Approximate values from a learned model (not first-principles results).

UIr2Al (space group Pnma) / ML-r²SCAN / Drude plasma energy ħΩ_p: 1.92 eV
BeGa2N4Sn (space group I-42m, no. 121), point defect Sn_{Ga}, in the growth limit that most favours this defect / ML-r²SCAN+rVV10 with HSE06 band edges (remark: further charges may be stable) / formation energy with the Fermi level at midgap: 0.47 eV
a-As–S (25 at.% As and 75 at.% S) / an ML model of a learned potential / density: 2.58 g/cm3
As3Ni2O4 (space group Pmn2_1, no. 31) / ML-HSE / ε_inf: 5.43
1L-PbI2/ZrSiTe interface / ML-r²SCAN+rVV10 with HSE06 band edges (remark: this method failed a lab check) / ΦBn: 0.71 eV
Fe2Sn2Te (space group R-3m, no. 166), (01-15) facet / ML-RPBE / adsorption energy of atomic nitrogen at the GGA-RPBE level: 0.48 eV
I3NbO (space group C2, no. 5) / ML-r²SCAN+rVV10 (remark: without LO-TO splitting) / top zone-centre optical mode: 566 cm⁻¹
Sr5Mg4Au4 (space group I4/m) / ML-r²SCAN / modulus of rigidity (G): 14.1 GPa